Approximate values from a learned model (not first-principles results)

[ML-r²SCAN+rVV10] KNaLiPS4(110) slab (I-4): surface energy = 0.42 J/m²
[ML-r²SCAN with HSE06 band edges] SrGeTeO6 (P312), antimony-for-tellurium substitution (SbTe) (remark: further charges may be stable): transition level above valence band (0/-1) = 1.79 eV